Estimated by a model fitted to DFT

- CaAg(001)/TiW(110) [bcc (110)] junction: ML-r2SCAN+rVV10 work of separation 2.22 J/m²
- Ta₂AlC(0001)/cubic niobium nitride (100) junction: ML-r2SCAN+rVV10 work of separation 3.4 J/m²
- thorium(100)/niobium monoboride (010) junction: ML-r2SCAN+rVV10 work of separation 3.4 J/m²
- Cs₂PtC₂(101̄0)/indium nitride (101̄0) junction: ML-r2SCAN+rVV10 work of separation 0.63 J/m²
- hafnium(0001)/rubidium hexachlorotellurate (111) junction: ML-r2SCAN+rVV10 (remark: this method failed a lab check: work of separation) work of separation 2.02 J/m²
- P63/mmc Ti2AlC(0001) on P63/mmc Cd(10-10): ML-r2SCAN+rVV10 work of separation 3.27 J/m²
- silver thiophosphate (010)/yttrium oxyfluoride (0001) junction: ML-r2SCAN+rVV10 work of separation 0.38 J/m²
- Ba₄Sb₂O(001)/bismuth metasilicate (100) junction: ML-r2SCAN+rVV10 work of separation 1.46 J/m²